Estimates, from a fitted model

Columns: ML-estimated bandgap [eV]; ML-estimated bulk modulus [GPa]; ML-estimated highest phonon frequency [cm⁻¹]; ML-estimated volume per atom [Å³ per atom]
Ca0.88Mn1.12PtO4 1.64 150 635 11.85
Co0.99Zn0.01Pt3O6 1.00 230 700 11.14
AlAs0.98N0.02 (space group F-43m) 2.08 76 417 22.4
CH6AuCl4N3 2.59 12 3386 14.40
In0.7Ga0.3As0.27P0.73 1.49 70 348 24.4
DyLa(SbO4)2 3.92 140 757 13.76
Zr9Ge3PbO25 4.79 200 774 11.39
GaH3 5.73 9 2539 13.24